{"formula": "triclinic Nb2Be14Mn4Ca7O37", "sg": "P-1, triclinic", "case": "for T = 300 K", "xc": "ML-r2SCAN+U", "lattice contribution to thermal conductivity in the isotopically pure limit [W/mK]": 6.1}